Surrogate-model predictions

compound  system  theory  pair binding energy at total charge -4 [eV]
m-HfO2  first-neighbour pair formed by K at a site normally held by Hf and the Ti_Hf substitutional defect  ML-predicted HSE06  -0.25